ML estimates for known or invented materials (not calculations)

According to ML-r2SCAN+rVV10, a-Ag0.72Se0.15S0.13 (remark: a learned potential made the glass) has a Young's modulus of 44.2 GPa. According to ML-r2SCAN+U and HSE06, monoclinic Ca1 Cr1 Ga1 O6 Sn1 in Pc, monoclinic has a static k value of 14.3. According to ML-r2SCAN+rVV10, the gallium(010)/yttrium disilicate (110) (thortveitite type) interface (remark: this method failed a lab check) has a work of separation (WoS) of 0.73 J/m^2. At the ML-r2SCAN with HSE06's shift level, a-Mg0.12Te0.34Se0.54 (remark: a learned potential made the glass; this method failed a lab check) shows a predicted Tauc gap energy ET of 0.93 eV. At the ML-r2SCAN level, Mn2AlZn2TcAu18 in I4/mmm shows a modulus of rigidity of 24.3 GPa. According to ML-r2SCAN+rVV10 on a learned potential's paths, vacancy-mediated bromine self-diffusion in orthorhombic Br2 O3 S1 Zn2 in Pccn, orthorhombic (ion charge: -1, path: the easiest) has a barrier height for migration of 0.63 eV. At the ML-r2SCAN+rVV10 with HSE06 band edges level, C2/c bismuth dioxide (100) grown on Pnna GeAsSe(001) shows an Ev(BiO2) - Ev(GeAsSe) of -0.19 eV. According to ML-r2SCAN and HSE06, orthorhombic K2 O5 Pu1 Rb1 in Immm, orthorhombic has a high-frequency dielectric constant ε∞ of 3.25. According to ML-r2SCAN+rVV10, amorphous boron aluminum silicon oxynitride (Al/(B+Al+Si) = 0.33, Si/(B+Al+Si) = 0.2, N/(N+O) = 0.11) (remark: a learned potential made the glass) has a mass density (ρ) of 2.33 g/cm3. According to an ML model of a learned potential, amorphous silicon scandium oxynitride (Sc/(Si+Sc) = 0.12, N/(N+O) = 0.19) has a mass density (ρ) of 2.54 g/cm3. At the ML-r2SCAN level, CaNbTh2 in Cmcm shows a bulk resistivity at room temperature of 77 μΩ-cm. According to ML-r2SCAN, the (116) surface of ThNi2Ge2 in I4/mmm has a surface energy per unit area of 1.39 J/m^2. According to ML-r2SCAN+rVV10 with HSE06 band edges, single-layer hafnium diselenide supported on titanium ditelluride (remark: this method failed a lab check) has an electron barrier height of 0.31 eV. According to ML-r2SCAN with hybrid band edges, gallium nitride with an a-Ga0.7Ge0.3O1.65 overlayer (remark: a learned potential made the glass; this method failed a lab check) has an Ec(Ga0.7Ge0.3O1.65) - Ec(GaN) of 0.59 eV. According to ML-r2SCAN with HSE06's shift, amorphous aluminum oxynitride (N/(N+O) = 0.2) (remark: a learned potential made the glass; this method failed a lab check) has a predicted Tauc gap energy ET of 4.75 eV. At the ML-r2SCAN+rVV10 level, the neutral copper vacancy in tetragonal Cu2 S4 W1 in I-42m, tetragonal (Cu-rich growth conditions) shows a formation energy E_f of 1.57 eV. At the ML-r2SCAN with HSE06's shift level, a-Zn0.56W0.2Ge0.17Hf0.07O1.64 (remark: a learned potential made the glass; this method failed a lab check) shows a predicted Tauc gap energy ET of 4.04 eV. At the ML-HSE06 level, W on Nb's site in Sr2InNbO6 in P21/c (remark: further charges may be stable) shows an E(0/−1) - E_VBM of 4.60 eV. According to ML-r2SCAN, amorphous Fe77Y10Ni8B5 (remark: a learned potential made the glass) has a per-atom formation energy of 0.09 eV per atom. At the ML-DD-RSH-CAM level, the oxygen vacancy in trigonal Al2 Ca2 O5 in P-3m1, trigonal (remark: further charges may be stable) shows an E(+1/0) - E_VBM of 4.86 eV. At the ML-r2SCAN level, a dilute Ba dopant in tetragonal Sn in I41/amd, tetragonal shows a heat of solution ΔH_sol from the pure element of -1.16 eV. According to ML-HSE06, triclinic K1 Np1 O8 S2 in P-1, triclinic has a predicted band gap of 4.14 eV. At the ML-r2SCAN with hybrid band edges level, gallium nitride with an a-Zn0.6Ho0.4O1.2 overlayer (remark: a learned potential made the glass; this method failed a lab check; 4f levels left out) shows an Ec(Zn0.6Ho0.4O1.2) - Ec(GaN) of 0.12 eV. At the ML-r2SCAN with HSE06 band edges level, antisite gallium on the antimony sublattice in monoclinic Ca3 Ga2 Sb4 in C2/c, monoclinic (under the most favorable growth conditions for the defect) (remark: further charges may be stable) shows a formation energy with the Fermi level at midgap of 1.23 eV.